Estimates, from a fitted model

For each compound: ML-estimated electron effective mass m_e* [m₀]; ML-estimated highest optical mode frequency [cm⁻¹]; ML-estimated enthalpy of formation [eV/atom]; ML-estimated total thermal conductivity [W/m·K]; ML-estimated energy gap [eV]
AgAl5S8 (Fd-3m) = 0.51 500 -1.22 2.6 3.13